{"compound": "W3AlTi6Sr3N17", "space_group": "P21/c", "method": "ML-DD-r2SCANH", "estimated E_g [eV]": 2.6}
{"compound": "Ge0.1As0.27S0.63 glass", "method": "ML-r2SCAN+rVV10", "remark": "a learned potential made the glass", "gravimetric density [g/cm³]": 2.9}